# Approximate values from a learned model for known or invented materials

When the (0001) face of Li2TaSbO6 (R3) (from the bulk band edges) is calculated with ML-HSE06 hybrid DFT, the VBM depth below vacuum is 7.65 eV.
When La_Lu in CaLu2ZrTe6 (Fdd2) (in the growth regime where the defect forms most readily) is calculated with ML-r2SCAN with HSE06 band edges (remark: further charges may be stable), the defect formation energy at mid-gap is 0.29 eV.
We ran ML-r2SCAN with hybrid band edges on a-Zr0.9Ba0.1O1.63N0.18 on 4H-SiC (remark: a learned potential made the glass; this method failed a lab check) and found that its electron tunneling barrier is 0.16 eV.
When AlN(0001) covered by Sn is calculated with ML-r2SCAN meta-GGA, the specific interfacial energy is 1.81 J m⁻².
We ran ML-HSE06 hybrid DFT on a-S35Si26As22Ga17 (remark: a learned potential made the glass) and found that its predicted Eg excluding tail states is 2.30 eV.
When V_Ga in Ga2O2(SeO3) (Aem2) is calculated with ML-r2SCAN+rVV10 with HSE06 band edges (remark: further charges may be stable), the E(+/0) - E_VBM is 1.44 eV.
We ran ML-HSE06 hybrid DFT on Cu2P7 (C2/m) and found that its predicted VBM–CBM gap is 1.34 eV.
When the (1 1 1) face of CuIO4 (Fd-3m) is calculated with an ML model of the study of adsorption in HSE06+D4 (starting from r2SCAN's structures), the energy of adsorption of OH from the D4-corrected HSE06 hybrid functional is 1.32 eV.
We ran ML-r2SCAN+rVV10 on the TiSe2/1L PtTe2 contact and found that its ideal work of separation (unrelaxed) is 0.30 J m⁻².
When the (1 0 0) face of Ca2BiGaO6 (P21/c) (from the bulk band edges) is calculated with ML-HSE06 hybrid DFT, the VBM depth below vacuum is 7.60 eV.
When a film of tetragonal Pb2ZrTiO6(100) [perovskite (110)] on tetragonal ThOSe(001) is calculated with ML-r2SCAN+rVV10 with HSE06 band edges, the VBM of the film relative to the substrate is -1.19 eV.
When orthorhombic GeF2(011) with a cubic Rh2P(100) overlayer is calculated with ML-r2SCAN+rVV10 with HSE06 band edges (remark: this method failed a lab check), the n-type Schottky barrier is 2.63 eV.